Machine-learning estimates, not calculations

{"formula": "TiIr3(111)/yttrium scandate (110) junction", "xc": "surrogate r2SCAN+rVV10", "remark": "this method failed a lab check: work of separation", "ideal work of separation (W_sep) [J/m^2]": 2}
{"formula": "P-3m1 MgCl2(0001) on P4/nmm BaHBr(001)", "xc": "surrogate r2SCAN+rVV10", "ideal work of separation (W_sep) [J/m^2]": 0.2}
{"formula": "iridium oxide (100)/hexagonal cobalt(10-11) junction", "xc": "surrogate r2SCAN+rVV10", "ideal work of separation (W_sep) [J/m^2]": 3.4}
{"formula": "YbIn(100)/Pt2Si3(10-10) junction", "xc": "surrogate r2SCAN+rVV10", "ideal work of separation (W_sep) [J/m^2]": 2.5}
{"formula": "beryllium(0001)/sodium chloride (100) junction", "xc": "surrogate r2SCAN+rVV10", "remark": "this method failed a lab check: work of separation", "ideal work of separation (W_sep) [J/m^2]": 0.3}
{"formula": "FeNi3(100)/copper indium sulfide (103) junction", "xc": "surrogate r2SCAN+rVV10", "remark": "this method failed a lab check: work of separation", "ideal work of separation (W_sep) [J/m^2]": 2.7}
{"formula": "zinc fluoride (110)/Ga2AsP(100) [zincblende (110)] junction", "xc": "surrogate r2SCAN+rVV10", "ideal work of separation (W_sep) [J/m^2]": 0.5}
{"formula": "P42/mnm IrO2(100) on R-3m Bi4Se3(0001)", "xc": "surrogate r2SCAN+rVV10", "ideal work of separation (W_sep) [J/m^2]": 1}